At the ML-RPBE level, the Y3In (10-10) surface (P63/mmc) shows an adsorption energy of H by RPBE of -0.90 eV.
At the ML-r2SCAN level, the Ba2PdSi (11-20) surface (R3m) shows an adsorption energy of S by r2SCAN of -2.93 eV.